Surrogate-model predictions

Compound	Method	Work of separation (WoS) [J m⁻²]
rhombohedral PtTe(0001) covered by rhombohedral Ti₈C₅(0001)	ML-r²SCAN+rVV10	2.79
Pm-3n Nb3Au(100) on Fm-3m ScS(100)	ML-r²SCAN+rVV10	2.11